Approximate values from a learned model for real and hypothetical materials (not first-principles results).

formula & space group & system & method & remark & transition level above valence band (0/-1) [eV] \\
\hline
Cu3TaTe4 & P-43m & Ir on Cu's site & ML-hybrid DFT (HSE06) & further charges may be stable & 1.11 \\
GaN & P6₃mc & chromium incorporated on the gallium sublattice (CrGa) & ML-r2SCAN with HSE06 band edges & further charges may be stable & 3.18 \\